crystal  symmetry  case  functional  remark  result
PdGa on N-terminated diamond(110)  -  -  ML-r2SCAN meta-GGA  -  interface energy 5.07 J/m²
LaOF  P21/c  O vacancy  ML-HSE06 hybrid DFT  further charges may be stable  transition level above valence band (+1/0) 4.62 eV
RhGa/CdSe(0001) interface  -  -  ML-r2SCAN with HSE06 band edges  this method failed a lab check  electron barrier -0.05 eV
β-Ga0.5Al1.5O3/β-Ga2O3 on a (001) β-Ga2O3 substrate  -  -  an ML model of a dielectric-dependent hybrid+SOC  this method failed a lab check  electron barrier from the first layer into the second -1.27 eV
MgTe0.8125Se0.1875/Al0.6875In0.3125Sb on a (001) GaSb substrate  -  -  ML-HSE06+SOC  this method failed a lab check  electron barrier from the first layer into the second -0.16 eV
In0.25Ga0.75As0.125Sb0.875/GaSb on a (001) In0.875Ga0.125As substrate  -  -  ML-HSE06+SOC  this method failed a lab check  electron barrier from the first layer into the second 0.26 eV
Hg8Cd4Sn3RuTe8Se8  Imm2, orthorhombic  -  ML-HSE06 hybrid DFT  -  predicted band gap 0.19 eV
Nb3WCrSiB2  Fmm2, orthorhombic  -  ML-r2SCAN meta-GGA  -  shear modulus 171 GPa
CaAlRh2  Cc, monoclinic  -  ML-r2SCAN meta-GGA  -  predicted band gap 0.00 eV
amorphous Ti14.3Zn11.8Ta9.6O64.3  -  -  ML-r2SCAN+rVV10  a learned potential made the glass  Young's modulus 102 GPa
Cu(001) in contact with CeO2(110)  -  -  ML-r2SCAN+rVV10 with HSE06 band edges  -  electron barrier 0.91 eV
Li3CuO2F2  Cmmm, orthorhombic  (001) slab, from the bulk band edges  ML-r2SCAN meta-GGA  -  ionization energy 5.89 eV